Surrogate-model predictions

Task: estimate the estimated r2SCAN+rVV10 result for P-3m1 TiTe2(0001) on Fm-3m NaF(100) (remark: this method failed a lab check: work of separation).
Answer: work of separation 0.19 J/m²

Task: estimate the estimated r2SCAN+rVV10 result for Pmn21 AgCu2PS4(010) on R-3m Sb2Te3(0001).
Answer: work of separation 0.32 J/m²